# Surrogate-model predictions for real and hypothetical materials (not simulated directly)

Compound, Space group, System, Method, Remark, Result
melt-quenched amorphous Se16Si26Te58, -, -, ML-r2SCAN+rVV10, a learned potential made the glass, formation energy E_f -0.06 eV/atom
"melt-quenched amorphous SiLaBOxNy (Si:La:B = 81:10:9, O:N = 85:15)", -, -, ML-r2SCAN+rVV10, a learned potential made the glass, dens. 2.81 g/cm^3
AlCu2MnSe4 (110) surface, I-4, -, ML-RPBE, -, ΔE_ads(COOH) at the RPBE level -0.37 eV
TiS on 6H-SiC(0001), -, -, ML-r2SCAN, -, interfacial energy σ 1.65 J m-2
ZrTi2O6, Cm, -, ML-r2SCAN, without LO-TO splitting, highest-frequency Γ mode without LO–TO splitting 826 cm^-1
HgZn2Te3, Cc, (010) surface, ML-RPBE, -, adsorption energy of atomic oxygen at the GGA-RPBE level 1.87 eV
"melt-quenched amorphous AlSiScOxNy (Al:Si:Sc = 61:28:11, O:N = 77:23)", -, -, ML-r2SCAN, a learned potential made the glass, predicted gap with tail states 3.33 eV
LaOF (100)/W2C (101) stack, -, -, ML-r2SCAN+rVV10, this method failed a lab check, W_sep 1.91 J m-2
sodium oxide (Na2O), Pnma, -, ML-HSE06, -, predicted bandgap 3.52 eV
Ti2N (111)–La (111) interface, -, -, ML-r2SCAN+rVV10, this method failed a lab check, W_sep 2.18 J m-2
Ir2MgNb, P4/mmm, -, ML-r2SCAN, -, predicted bandgap 0.00 eV
Zr2Ni4PF6, Pa-3, -, ML-r2SCAN, -, mean linear CTE at 300 K 13.3 ×10⁻⁶ K⁻¹
MgO11P2Ta2 (100) surface, C2/c, from the bulk band edges, ML-r2SCAN, -, E_vac − E_VBM 8.46 eV
Mo3Nb4Rh (011) surface, Pmmm, -, ML-r2SCAN, -, E_vac − E_F 3.82 eV
Bi3Al5O12, Ia-3d, Cr on Al's site, ML-r2SCAN with HSE06 band edges, further charges may be stable, acceptor ionization energy (-/0) 2.99 eV
silicon carbide (SiC), P63mc, Mg_{Si} center, ML-HSE06, further charges may be stable, acceptor ionization energy (-/0) 0.56 eV
AlIn7Sb8, F-43m, -, ML-r2SCAN+rVV10, -, "Tr(κ_L)/3 of the isotopically pure material at 300 K (BTE, r2SCAN functional) 11.4 W/mK"
Ga3GeSr (100) surface, I4mm, -, ML-r2SCAN+rVV10, -, surface formation energy 0.70 J m-2
Tl3TcF7, Cm, -, ML-HSE06, -, predicted bandgap 3.87 eV
La2Pd2Pt (001) surface, Immm, -, ML-r2SCAN, -, E_vac − E_F 2.27 eV
FeRh8, I4/mmm, (114) surface, an ML model of the study of adsorption in HSE06 (starting from r2SCAN's structures), -, HSE06-calculated oxygen adsorption energy ΔE_O 0.26 eV
O2Si7Y2, R-3m, "Si vacancy (V_{Si}) diffusion, ion charge: 3, path: the easiest", ML-r2SCAN on a learned potential's paths, -, migration energy ΔE_m 0.70 eV
"InAs1−xPx (x = 0.875)/Al0.5Ga0.5As0.25Sb0.75 heterojunction, coherently strained to (001)-oriented In0.625Al0.375As", -, -, ML-HSE06 with spin–orbit coupling, this method failed a lab check, barrier height for holes going from the first layer to the second layer -0.74 eV
Cu3Pd2Sr, P6/mmm, -, ML-r2SCAN, -, plasma frequency ω_p 5.13 eV